# Estimates from a network trained on simulations for known or invented materials

With ML-r2SCAN+rVV10, we obtain for tetragonal AgMg$_{2}$InS$_{4}$ (I$\bar{4}$2m) an estimated gap slope with log volume of -2.85 eV.
With ML-r2SCAN+rVV10, we obtain for Fm$\bar{3}$m CeO$_{2}$(111) covered by P2$_{1}$/m Zn$_{3}$Mo$_{2}$O$_{9}$(101) an interface dipole of 0.87 eV.
With ML-r²SCAN, we obtain for tetragonal ScV$_{2}$Pd$_{6}$Pt$_{12}$W$_{3}$ (P$\bar{4}$m2) a daylight through a 10 nm film of 13.0 %.
Calculations on orthorhombic Na$_{6}$CdSn$_{3}$Te$_{7}$S$_{3}$ (Fddd) with ML-r2SCAN and r2SCAN+rVV10 yield a refractive index of 2.51.
Calculations on rhombohedral Ag$_{6}$InGa$_{8}$ (R$\bar{3}$) with ML-r²SCAN yield a least unscreened plasma energy over polarisations of 4.92 eV.
With ML-r²SCAN, we obtain for orthorhombic Ca$_{2}$Au$_{2}$Sn$_{3}$ (Cmcm) a cohesive energy with spin-orbit coupling of 3.50 eV/atom.
Calculations on the orthorhombic VFeP (210) surface (Pnma) with ML-r²SCAN yield a tensile surface stress averaged over directions of 1.60 N/m.
Calculations on rhombohedral Cs$_{2}$Na$_{2}$Nb$_{3}$CrS$_{8}$ (R3m) with ML-r²SCAN yield a magnetic moment of 0.002 μB per atom.
With ML-HSE, we obtain for monoclinic Sr$_{2}$Ti$_{3}$O$_{8}$ (C2/m) a reflectance below the gap of 0.112.
With ML-r²SCAN, we obtain for NF4PdCl3 (P-4m2) a hole density of states mass of 5.3 m_e.
With ML-r2SCAN shifted to the HSE06 gap+SOC, we obtain for orthorhombic Sr$_{3}$CaSe$_{4}$ (Cmmm) an efficiency of an ideal solar cell 0.5 μm thick by direct absorption of 1.5 %.
Calculations on Y2TaMnSi2 (P-4m2) with ML-r²SCAN yield a permittivity at 633 nm (ε2) of 16.8.